ML estimates for possibly hypothetical materials

Cs$_{2}$Cd(TeO$_{3}$)$_{2}$ (R$\bar{3}$m) | ML-r2SCAN | Poisson's ratio (μ): 0.31
SrMnRhGe$_{2}$ (I$\bar{4}$m2) | ML-r2SCAN | Poisson's ratio (μ): 0.23
Ca$_{2}$Pd$_{4}$SnP$_{3}$ (P$\bar{4}$m2) | ML-r2SCAN | Poisson's ratio (μ): 0.38
V$_{3}$Mo(PO$_{4}$)$_{6}$ (P1) | ML-r2SCAN+U | Poisson's ratio (μ): 0.22
Fe$_{14}$AlSn (P4/mmm) | ML-r2SCAN | Poisson's ratio (μ): 0.34
Zn4MoN4 (P-1) | ML-r2SCAN | Poisson's ratio (μ): 0.31
YCo$_{4}$Ga (F$\bar{4}$3m) | ML-r2SCAN | Poisson's ratio (μ): 0.41
YMgCu$_{6}$ (P4/mmm) | ML-r2SCAN | Poisson's ratio (μ): 0.37
MnAgNi$_{4}$ (Pmmm) | ML-r2SCAN | Poisson's ratio (μ): 0.31
CaLi$_{2}$Se$_{2}$ (P$\bar{3}$m1) | ML-r2SCAN | Poisson's ratio (μ): 0.21
Ca$_{6}$La$_{2}$TbSm$_{3}$ (R$\bar{3}$m) | ML-r2SCAN | Poisson's ratio (μ): 0.26
Ba$_{2}$Au$_{3}$Ga$_{4}$Pb (P$\bar{4}$m2) | ML-r2SCAN | Poisson's ratio (μ): 0.34